# Values estimated by a neural network for real and hypothetical materials (not simulated directly)

tetragonal MgTiSc₂N₄(100) [P4/mmm, no. 123]
functional: ML-r2SCAN
surface energy: 1.25 J/m2

C9H14AuN3Mo5 [P-1]
functional: ML-r2SCAN+rVV10
hole mass: 4.6 m_e

trigonal ZrNbTi₄ [P3̄m1, no. 164]
functional: ML-r2SCAN
predicted band gap: 0.00 eV

rhombohedral ScZrN₂ [R3̄m, no. 166]
functional: ML-r2SCAN
phonon-limited resistivity at 300 K: 12.4 μΩ cm

KTa₀.₅Sb₀.₅O₃/KNbO₃ on BiSc₀.₇₅Lu₀.₂₅O₃(001)
functional: an ML model of a dielectric-dependent hybrid + spin-orbit coupling
remark: this method failed a lab check
electron barrier from the first layer into the second: -1.53 eV

CaTi2O4 [Cmcm]
functional: ML-r2SCAN+U
mean electron mass: 1.91 m_e

orthorhombic Cs₆Li₆Cd₂Sn₃Te₁₂Se₂ [Fmm2, no. 42]
functional: ML-HSE06
predicted band gap: 1.86 eV

orthorhombic Ag₂PdO₂ [Immm, no. 71], silver–palladium anti-site defect pair, charge: 0
functional: ML-r2SCAN
energy to exchange two nearby atoms: 1.22 eV

non-crystalline Ti₂₅.₇Mg₁₁.₅O₆₂.₈
functional: ML-r2SCAN+rVV10
remark: a learned potential made the glass
density: 3.74 g/cm³

Mg2Zr9Te4N [Cm], (111) surface
functional: an ML model of the study of adsorption in HSE06 (starting from r2SCAN's structures)
adsorption energy of Cl by HSE06: -2.80 eV

cubic Li₂AgAl [F4̄3m, no. 216]
functional: ML-r2SCAN
plasma energy in r2SCAN: 7.89 eV

orthorhombic Sc₂Pd₅Ag [Pbam, no. 55]
functional: ML-r2SCAN
shear modulus: 64 GPa

tetragonal LaBe₂Ge₂ [I4/mmm, no. 139]
functional: ML-r2SCAN
remark: without LO-TO splitting
top optical phonon: 453 cm-1

hexagonal LaAgIn [P6̄m2, no. 187]
functional: ML-r2SCAN, quasi-harmonic to first order
mean linear thermal expansion at 300 K by r2SCAN: 14.5 10⁻⁶/K

orthorhombic In₂Pd₃Mo₃O₁₂ [Pmm2, no. 25]
functional: ML-r2SCAN
energy of formation: -1.58 eV/atom

amorphous Mg83Sn17 oxide
functional: ML-r2SCAN+rVV10
remark: a learned potential made the glass
Young's modulus: 130 GPa